Learned estimates of DFT results for real and hypothetical materials (not first-principles results).

[ML-r²SCAN+rVV10] Al₃Sc (111) in contact with δ-MoN-type MoN (10−11) (remark: this method failed a lab check): work of separation = 3.17 J/m²
[ML-r²SCAN+rVV10] Pt₃Sn (111) in contact with rock salt-type SrO (110) (remark: this method failed a lab check): work of separation = 1.67 J/m²